Estimates, from a fitted model

# ML-estimated second-order elastic constant C44 [GPa]; ML-estimated atomic volume Ω [Å³]; ML-estimated formation enthalpy [eV/atom]; ML-estimated thermal conductivity [W m⁻¹ K⁻¹]
Au0.97Cu0.03 is 42 16.8 0.02 255
Pb2H (space group Fm-3m) is 10 22 0.14 19.3
B2DyNNi2 is 75 10.7 -0.78 23.4
MgMnO6Y2 is 100 11.0 -3.21 3.10
CeAlCu2 is 31 18.2 -0.33 15.5
Co0.76Pt1.24 is 110 13.7 -0.11 56
Mn2.5Sn1.5 is 49 17.6 -0.11 6.3
BaO7Tm4 is 71 14.5 -3.81 2.27
Br6Cl16Ga4Mn2Pb3 is 8.0 29 -1.28 0.59
Ni0.6Cr0.4 is 130 11.5 0.01 34.2
FeGaW2 (space group Fm-3m, cubic) is 120 14.1 -0.02 15.6
SrMgS6C2 is 17 21 -0.86 1.46
Sn5F16 is 10 16.1 -2.50 1.85
Hf9Li2MnO27Se3 is 59 12.5 -2.89 2.35
K3LiCr2O8 is 13 15.7 -2.08 1.76
Ta1.91V1.09 is 49 16.7 -0.05 17.2
GaMnPd2 is 80 14.6 -0.58 34.0
PrPt6Ti3 is 54 16.5 -0.95 8.5
C2MgO6Sr is 34 11.3 -2.43 3.14
Ni0.19Bi0.81 is 10 28 0.00 10.9
Cr0.88Ru0.12 is 100 12.3 0.06 15.0
Ni0.85Sn0.15 is 80 12.1 -0.14 38.3
Sb3SnYZn is 19 28 -0.47 4.18
NbF is 40 14.6 -1.60 25.3